These calculated values have been blurred a little, so none is exact

## m-HfO2, H at an interstitial site next to Si occupying one Hf site
approximate HSE06 results
remark: some electrons of Si_Hf(-2) may be the host's own
binding energy evaluated at the conduction band's bottom: -0.24 eV